{"formula": "YTeBr(001) surface", "sg": "Pmmn", "xc": "ML-r2SCAN+rVV10", "valence band maximum below the vacuum level [eV]": 5.93}